Estimated by a model fitted to DFT

When the Zn vacancy and the B-on-Zn substitution side by side in InGaZnO4 (P2/m) (an ordered alloy) is calculated with ML-HSE06, the binding energy with the Fermi level at mid-gap is 1.14 eV. When a nearest-neighbor pair of a Co interstitial and Pt replacing a C atom in diamond is calculated with ML-predicted HSE06, the fixed-charge binding energy (q = 0) is 2.81 eV. We ran ML-estimated HSE06 on As on N's site next to Ga on Al's site in wurtzite AlN and found that its binding energy (Fermi level at the conduction band's bottom) is 0.14 eV. We ran ML-estimated HSE06 on the Si interstitial immediately neighbouring one Zn atom in place of a host Ge atom in zinc-blende SiGe (an ordered alloy) and found that its binding energy evaluated at the conduction band's bottom is 0.88 eV.